# Values estimated by a neural network

When a neutral Mn vacancy defect (Vac<sub>Mn</sub>) in Fe<sub>6</sub>Mn<sub>2</sub>B (Fm-3m) (Mn-rich chemical potentials) is calculated with ML-r²SCAN, the E<sub>form</sub> is 1.6 eV.